README: all listed values are machine-learned estimates of what the stated method would give and should not be cited as calculations or measurements. Some random noise has been added.

In the case of a film of Ni(001) on lithium niobate-type LiTaO3(11-20) with 4.9 atoms/nm² of N at the interface (remark: not checked against measurements), the separation energy per unit area (after relaxation, impurity kept on the side that minimizes the energy) from surrogate r2SCAN is about 0.8 J/m2.
Within surrogate HSE06, the binding energy (cost of moving the two defects far apart, all species neutral) for the Ni_Si substitutional defect adjacent to the Ru interstitial in Si (Fd-3m) comes to 2.1 eV.
According to surrogate HSE06, the pair binding energy for the nearest-neighbour configuration of Pt at an interstitial site and a single vanadium atom replacing Ti in tetragonal SrTiO3 (remark: all defects neutral) equals about 0.5 eV.
Within the surrogate HSE06 approximation, the defect-defect binding energy for Si with substitutional Pd on the Si site sitting right next to La occupying one Si site (remark: all defects neutral) takes the value 2.2 eV.
For the neutral-pair binding energy for a defect pair in BN (P63/mmc) with an interstitial Zr atom next to interstitial H, the surrogate HSE06 value is about 3.2 eV.
Note that the surrogate r2SCAN work of separation after relaxation for Ag(001) on CoSi2(111) (fluorite structure) with 8.2e14 Cr atoms per square centimetre between them (remark: not checked against measurements) is about 1.90 J/m².
With exchange and correlation described by surrogate HSE06, the association energy (energy released on pairing, with all species neutral) for a pair of adjacent defects in anatase TiO2 comprising one Y atom in place of a host Ti atom and substitutional Cl on the O site is about 3.62 eV.
In this work, the bulk-to-interface segregation energy for interstitial Hf at the boundary between Ge(001) and a film of ScSb (relaxed from COD 1527139) (remark: an idealized interface) at the surrogate r2SCAN level is -2.5 eV.
In the case of a complex of an interstitial Sc atom and an extra Au atom between lattice sites at nearest-neighbour separation in orthorhombic Si2N2O, the binding energy (cost of moving the two defects far apart, all species neutral) from surrogate HSE06 is about 2.29 eV.
Surrogate HSE06 | Ge (Fd-3m) containing an interstitial Fe atom attached to a vacancy with two Sb on neighbouring lattice sites | capture energy (drop in energy on adding one neutral interstitial to the neutral cluster) | 2.76 eV
